Estimated by a model fitted to DFT

Within surrogate r2SCAN+rVV10, Fm-3m Th(110) on Fm-3m VH2(111) is found to have a work of separation of 2 J/m².
Within surrogate r2SCAN+rVV10, a 6H SiC(0001)B/orthorhombic BaPbO₃(110) stack is found to have a work of separation of 2.7 J/m².